Estimated by a model fitted to DFT

## rutile TiO2 [P42/mnm], Mg_Ti-Li_i pair
ML-HSE06 results
defect-pair binding energy for Mg_Ti(0) + Li_i(+1) → Mg_Ti–Li_i(+1): 0.24 eV